Estimates, from a fitted model

Columns: ML-estimated C11 [GPa]; ML-estimated bulk modulus B [GPa]; ML-estimated atomic volume [Å³ per atom]; ML-estimated energy of formation [eV/atom]; ML-estimated thermal expansion coefficient α [10⁻⁶ K⁻¹]
Na₂SeBr₆ = 23 16.2 29.9 -0.88 38
TiB₁.₇₇₃Mn₀.₁₉₇ = 549 229 9.06 -0.96 7.6
VSi0.0176Ge0.8624 = 260 149 14.28 -0.37 12
CsYF₄ = 78 42.5 18.49 -3.98 19
Pd₃Ge = 230 176 14.40 -0.49 14
LiEr₂H₇ = 140 63 9.35 -0.57 18
Zn0.72Ca0.28O [P63mc] = 160 110 13.13 -2.19 6.0
CsKMg2Cl6 = 45 21.8 26.5 -2.30 31
SeF₆ (selenium hexafluoride) = 9 6.9 14.77 -1.62 35
Ta₀.₃W₀.₇ = 440 277 16.52 -0.08 5.3
K3FeNiI2Cl5 = 33 19.4 28.3 -1.47 27
Sr₃MgTa₂O₉ (strontium magnesium tantalate) = 260 148 12.82 -3.34 9
TlCoF₃ [Pm-3m, no. 221] = 130 80 14.15 -2.13 16
Nb0.87Mo0.13 = 260 179 17.69 -0.05 7.4
BaLaNi4Sb12P2 = 150 82 23.3 -0.42 13
Sm₂Hf₂O₇ = 310 175 13.51 -3.84 8
Fe0.45Mn0.55 = 170 122 12.16 -0.03 14
Li₃Nd₃N₄ = 180 96 14.20 -1.18 13
Au₂AlGe [Fm-3m, no. 225] = 120 114 17.17 -0.22 18
Ti₁.₃₉Ni₀.₆₁ = 190 139 15.04 -0.26 11
MnTlMo = 170 110 17.48 0.17 13
Ru₂Si₃O₉ = 190 79 11.52 -2.29 7.3
Ti2MnTl = 160 113 16.78 -0.15 13
ZrCo₂₂ = 250 183 11.64 -0.05 11